orthorhombic Al2Pt3Mn [Imma, orthorhombic] / ML-r2SCAN / longitudinal sound speed 4.65 km/s
Sc2Al11GeRu3 [C2/m] / ML-r2SCAN / unscreened plasma energy of free electrons 2.77 eV
trigonal Ga2IrPd2Sc [P-3m1, trigonal] / ML-r2SCAN / resistivity times mean free path along worst axis 16.2 ×10⁻¹⁶ Ω m²
orthorhombic GeO (germanium monoxide) [Pmn21, orthorhombic] / ML-r2SCAN+rVV10 and r2SCAN / largest clamped film e31f 0.46 C/m²
monoclinic C6H14O6 [P21, monoclinic] / ML-r2SCAN+rVV10 / distance to the next valence band 0.001 eV
YScAl2GeS8 [Fmm2] / ML-r2SCAN shifted to the HSE06 gap / onset of direct absorption at 10 per μm 3.61 eV
tetragonal Cd2La2GeO7 [P-421m, tetragonal] / ML-r2SCAN / electron density of states mass 0.40 m_e
Tb4NiPd3 [Pm] / ML-r2SCAN / mean interband ε2 from 800 to 2500 nm 33.2
monoclinic InCuCaP2 [C2/m, monoclinic] / ML-r2SCAN shifted to the HSE06 gap / birefringence at long wavelengths 0.27
tetragonal Pd2YMg [P4/mmm, tetragonal] / ML-r2SCAN / elastic constant (C12) 77 GPa
interface between rhodium(001) and strontium fluoride (110) / ML-r2SCAN+rVV10 / spacing 2.40 Å
rhombohedral MnBi2K4Cl12 [R-3m, rhombohedral] / ML-r2SCAN+U+rVV10 and HSE06 / birefringence 0.016